Formula, Symmetry, Theory, Estimated band gap [eV]
Ca16Ti8Ru8SN7, R3m, ML-HSE06, 0.00